Output of a DFT surrogate for materials that may not exist (not first-principles results)

When Ga5Rh in Amm2, no. 38 is calculated with ML-DFT (r2SCAN), the plasma frequency is 5.20 eV.
When W on the Nb site in Sr2GaNbO6 in I4/m, no. 87 is calculated with ML-r²SCAN with HSE06 band edges (remark: further charges may be stable), the transition level above valence band (+1/0) is 3.92 eV.
We ran ML-r²SCAN+rVV10 on amorphous Ti42Ca34Zr24 oxide (remark: a learned potential made the glass) and found that its formation energy is -3.45 eV/atom.
When the Au(111)/1L-MoSSe (Se side down) junction is calculated with ML-r²SCAN+rVV10, the unrelaxed work of separation is 0.63 J/m².
We ran an ML model of the study of adsorption in HSE06+D4 (starting from r²SCAN's structures) on the (0001) surface of MgZrO3 in R-3 and found that its adsorption energy of F by HSE06+D4 is 2.06 eV.
When CsKTb4SiSn2Se11 in P-1, no. 2 is calculated with ML-hybrid DFT (HSE06) (remark: 4f levels left out), the estimated band gap is 2.30 eV.
We ran ML-DFT (r2SCAN) on the (010) surface of Nb3Cr in Pmma, no. 51 and found that its surface energy is 2.26 J/m2.
We ran ML-DFT (r2SCAN) on LaRh2Ni3 in P6/mmm and found that its estimated band gap is 0.00 eV.
When the (011) surface of UVO3(AsO4)(SO4) in P-1, no. 2 is calculated with ML-r²SCAN+D4, the ionization potential is 8.74 eV.
We ran ML-HSE06+SOC on the SiGe (87.5% Ge)–InAlAs (12.5% In) heterointerface grown on InP(001) (remark: this method failed a lab check) and found that its hole barrier from the first layer into the second is 1.00 eV.
When As on Te's site in BaTe3 in P-421m (in the growth that favours it most) is calculated with ML-r²SCAN+rVV10 with HSE06 band edges (remark: further charges may be stable), the formation energy with Fermi level in mid gap is 0.61 eV.
We ran ML-r²SCAN+rVV10 on a-Ge0.59Te0.23S0.18 (remark: a learned potential made the glass) and found that its density is 4.89 g/cm³.
When SrMo3O9 in Cmcm, no. 63 is calculated with ML-DFT (r2SCAN), the estimated band gap is 0.00 eV.
When the (001) surface of Ba4SF6 in P-42m, no. 111 is calculated with ML-DFT (r2SCAN), the ionization potential is 4.75 eV.
When RbUCl5 in C2/c, no. 15 is calculated with ML-hybrid DFT (HSE06), the estimated band gap is 3.30 eV.
We ran ML-DFT (r2SCAN) on the (01-12) surface of Ba3Mg7Zn2 in R-3m, no. 166 and found that its work function is 2.70 eV.